Output of a DFT surrogate for possibly hypothetical materials:

We ran ML-r²SCAN+U, with HSE06's ε∞ on orthorhombic Co3PuLa9O20 [Cmcm] and found that its static dielectric constant is 23.6.

We ran ML-r²SCAN on rhombohedral Nb4AlTe8 [R3m] and found that its static dielectric constant is 16.5.